{"compound": "gallium silver boride Ga2AgB", "space_group": "P-3m1", "method": "ML-r2SCAN", "plasmonic figure of merit −ε′/ε″ at 633 nm": 0.50}
{"compound": "Y3ZrZn4", "space_group": "P4/mmm", "method": "ML-r2SCAN", "plasmonic figure of merit −ε′/ε″ at 633 nm": 0.00}
{"compound": "Hf7Mg20In22Ga6", "space_group": "Pmm2", "method": "ML-r2SCAN", "plasmonic figure of merit −ε′/ε″ at 633 nm": 0.43}
{"compound": "Ba2Mg7Ga intermetallic", "space_group": "P-4m2", "method": "ML-r2SCAN", "plasmonic figure of merit −ε′/ε″ at 633 nm": 0.82}
{"compound": "Ga3SbSi4", "space_group": "Cmmm", "method": "ML-r2SCAN", "plasmonic figure of merit −ε′/ε″ at 633 nm": 0.09}
{"compound": "NbSiPd2", "space_group": "P4/mmm", "method": "ML-r2SCAN", "plasmonic figure of merit −ε′/ε″ at 633 nm": 0.19}
{"compound": "KMgRh2Ga2", "space_group": "P-3m1", "method": "ML-r2SCAN", "plasmonic figure of merit −ε′/ε″ at 633 nm": 0.31}
{"compound": "SrMg2Cu3Au12 intermetallic", "space_group": "Pmma", "method": "ML-r2SCAN", "plasmonic figure of merit −ε′/ε″ at 633 nm": 1.28}
{"compound": "Mg4In2Mn5", "space_group": "P2/m", "method": "ML-r2SCAN", "plasmonic figure of merit −ε′/ε″ at 633 nm": 0.59}
{"compound": "Sc5Au4Cu intermetallic", "space_group": "P4/mmm", "method": "ML-r2SCAN", "plasmonic figure of merit −ε′/ε″ at 633 nm": 0.58}
{"compound": "Hf8Pt3Co intermetallic", "space_group": "P4/mmm", "method": "ML-r2SCAN", "plasmonic figure of merit −ε′/ε″ at 633 nm": 0.01}
{"compound": "Y3Pd2Ga4 intermetallic", "space_group": "C2/m", "method": "ML-r2SCAN", "plasmonic figure of merit −ε′/ε″ at 633 nm": 0.34}